Predictions of a model fitted to DFT for known or invented materials.

- Au2SiTe3 (Cc, #9): ML-r2SCAN+rVV10 shifted to the HSE06 gap optical birefringence (λ → ∞) 0.50
- GaBa5S2Cl6F27 (P-1, #2): ML-r2SCAN shifted to the HSE06 gap optical birefringence (λ → ∞) 0.171